# Output of a DFT surrogate for possibly hypothetical materials (not first-principles results)

ML-r²SCAN run on YPt6Al5 (Immm) finished: estimated energy band gap = 0.00 eV